Surrogate-model predictions for real and hypothetical materials (not simulated directly).

ML-r2SCAN+U run on F5Fe4O3 [No. 63], at 300 K finished: monoisotopic lattice thermal conductivity = 6.9 W/m·K
ML-r2SCAN run on B6MoO12 [No. 148], temperature: 300 finished: isotope-pure κph at T = 300 K, averaged over directions (BTE, r2SCAN) = 1.94 W/m·K
ML-r2SCAN+rVV10 run on BeGeLi2Te4 [No. 82], temperature: 300 finished: isotope-pure κph at T = 300 K, averaged over directions (BTE, r2SCAN) = 5.4 W/m·K
ML-r2SCAN+U run on SrCoV2O7 [P21/c], at 300 K finished: monoisotopic lattice thermal conductivity = 2.80 W/m·K
ML-r2SCAN run on C15H16BrNO5 [No. 2], at 300 K finished: monoisotopic lattice thermal conductivity = 1.35 W/m·K
ML-r2SCAN+rVV10 run on In3Ir5S12 [No. 15], at 300 K finished: monoisotopic lattice thermal conductivity = 11.0 W/m·K
ML-r2SCAN run on Ba3IrO6Y [No. 13], at 300 K finished: monoisotopic lattice thermal conductivity = 4.4 W/m·K
ML-r2SCAN+rVV10 run on As3S3Si3TeW2 [No. 174], temperature: 300 finished: isotope-pure κph at T = 300 K, averaged over directions (BTE, r2SCAN) = 50 W/m·K
ML-r2SCAN run on GeMgO5Ti [No. 9], at 300 K finished: monoisotopic lattice thermal conductivity = 4.4 W/m·K
ML-r2SCAN run on Rb3YGe6O15 [C2/m] finished: isotope-pure κph at T = 300 K, averaged over directions (BTE, r2SCAN) = 1.55 W/m·K
ML-r2SCAN run on Li3CuGa4S8 [Pm], at 300 K finished: monoisotopic lattice thermal conductivity = 7.1 W/m·K
ML-r2SCAN run on CaIrMg2NaSe5 [No. 2] finished: isotope-pure κph at T = 300 K, averaged over directions (BTE, r2SCAN) = 2.23 W/m·K
ML-r2SCAN+rVV10 run on Si3Bi2P6O24 [P-3c1] finished: isotope-pure κph at T = 300 K, averaged over directions (BTE, r2SCAN) = 2.71 W/m·K
ML-r2SCAN run on As9K2Rb4 [No. 18], at 300 K finished: monoisotopic lattice thermal conductivity = 0.279 W/m·K
ML-r2SCAN+U run on Zn3Cr2Si3O12 [Ia-3d], at 300 K finished: monoisotopic lattice thermal conductivity = 2.37 W/m·K
ML-r2SCAN+rVV10 run on BaGa2GeTe5 [No. 82], at 300 K finished: monoisotopic lattice thermal conductivity = 0.59 W/m·K
ML-r2SCAN+rVV10 run on Rb2ZnBr4 (rubidium tetrabromozincate) [No. 62] finished: isotope-pure κph at T = 300 K, averaged over directions (BTE, r2SCAN) = 0.292 W/m·K
ML-r2SCAN run on Bi2MnScO6 [P21/c], at 300 K finished: monoisotopic lattice thermal conductivity = 2.16 W/m·K
ML-r2SCAN run on BiTiO4 [P-1] finished: isotope-pure κph at T = 300 K, averaged over directions (BTE, r2SCAN) = 2.55 W/m·K
ML-r2SCAN run on YAl2CON [R-3m] finished: isotope-pure κph at T = 300 K, averaged over directions (BTE, r2SCAN) = 25.3 W/m·K
ML-r2SCAN+rVV10 run on Mg4Se5Zn [No. 36], at 300 K finished: monoisotopic lattice thermal conductivity = 11.8 W/m·K
ML-r2SCAN run on K4Ta4Bi7BO24 [P212121], at 300 K finished: monoisotopic lattice thermal conductivity = 0.96 W/m·K
ML-r2SCAN run on C3Cs3LaO9 [No. 40], at 300 K finished: monoisotopic lattice thermal conductivity = 0.64 W/m·K
ML-r2SCAN+U run on O10P2PrV2 [No. 4], at 300 K finished: monoisotopic lattice thermal conductivity = 3.07 W/m·K
ML-r2SCAN+rVV10 run on GeS2 [P-3m1], temperature: 300 finished: isotope-pure κph at T = 300 K, averaged over directions (BTE, r2SCAN) = 10.2 W/m·K
ML-r2SCAN+rVV10 run on LaTe3Y [No. 62], at 300 K finished: monoisotopic lattice thermal conductivity = 1.37 W/m·K
ML-r2SCAN run on AuGa2Pt2S3Se4 [No. 10], temperature: 300 finished: isotope-pure κph at T = 300 K, averaged over directions (BTE, r2SCAN) = 5.8 W/m·K
ML-r2SCAN run on CaO6Sr5 [No. 12], temperature: 300 finished: isotope-pure κph at T = 300 K, averaged over directions (BTE, r2SCAN) = 6.5 W/m·K
ML-r2SCAN run on As3CaFe3P7Si3 [No. 62] finished: isotope-pure κph at T = 300 K, averaged over directions (BTE, r2SCAN) = 8.4 W/m·K
ML-r2SCAN+rVV10 run on Cu2MgS4Si [No. 31] finished: isotope-pure κph at T = 300 K, averaged over directions (BTE, r2SCAN) = 5.2 W/m·K
ML-r2SCAN run on CeO16Sn7 [No. 1] finished: isotope-pure κph at T = 300 K, averaged over directions (BTE, r2SCAN) = 11.9 W/m·K
ML-r2SCAN run on Si2Se3 [C2], at 300 K finished: monoisotopic lattice thermal conductivity = 2.44 W/m·K